Antisite In on the B sublattice in BInSe5Sr2 (space group Cmc2_1) was studied in ML-HSE06 (remark: further charges may be stable), where its (+/0) charge transition level below the CBM equals 1.80 eV.
Within ML-HSE06, O-site F in O15Pd5Sr6 (space group C2) (remark: further charges may be stable) is found to have a (+/0) charge transition level below the CBM of 1.39 eV.
Within ML-HSE06, Fe-site Zr in FeO8RbSi3 (space group P-1) (remark: further charges may be stable) is found to have a (+/0) charge transition level below the CBM of 1.26 eV.
Cd-site In in ordered Hg0.75Cd0.25S (space group Pmn2_1) was studied in ML-r2SCAN+rVV10 with HSE06 band edges (remark: further charges may be stable), where its (+/0) charge transition level below the CBM equals 0.00 eV.
Within ML-r2SCAN with HSE06 band edges, F on O's site in Cd3SiO5 (space group P4/nmm) (remark: further charges may be stable) is found to have a (+/0) charge transition level below the CBM of 0.00 eV.
An O self-interstitial in Ag2W2O7 (silver ditungstate) (space group C2/m) was studied in ML-HSE06 (remark: further charges may be stable), where its (+/0) charge transition level below the CBM equals 2.87 eV.
Within ML-r2SCAN+rVV10 with HSE06 band edges, antisite Te on the Cd sublattice in ordered Mg0.25Cd0.75Te (space group P-43m) (remark: further charges may be stable) is found to have a (+/0) charge transition level below the CBM of 1.41 eV.
The O vacancy in perovskite GaO3Sm was studied in ML-HSE06 (remark: further charges may be stable; 4f levels left out), where its (+/0) charge transition level below the CBM equals 2.02 eV.
Within ML-r2SCAN with HSE06 band edges, Sr-site La in Ga2O6Sr3 (space group I4/mmm) (remark: further charges may be stable) is found to have a (+/0) charge transition level below the CBM of 0.02 eV.
Antisite K on the O sublattice in K2Mo2O7 (potassium dimolybdate) (space group C2/m) was studied in ML-r2SCAN with HSE06 band edges (remark: further charges may be stable), where its (+/0) charge transition level below the CBM equals 1.47 eV.
Within ML-DD-RSH-CAM, antisite Mo on the Zn sublattice in Ca2MoO6Zn (space group P2_1/c) (remark: further charges may be stable) is found to have a (+/0) charge transition level below the CBM of 0.64 eV.
O-site F in o-hafnia (space group Pca2_1) was studied in ML-HSE06 (remark: further charges may be stable), where its (+/0) charge transition level below the CBM equals 0.57 eV.